* Ta₃Nb₁₈As₂Se (Pbam): ML-r²SCAN transverse acoustic velocity 2.7 km s⁻¹
* Mo₆AgC (R3̄m): ML-GGA-PBEsol absolute spin polarisation at the Fermi level 6 %
* VCoIrGa (F4̄3m): ML-r²SCAN perceptual lightness L* 80
* Pd9CuAu2 (P4/mmm): ML-r²SCAN reflectivity (550 nm) 66 %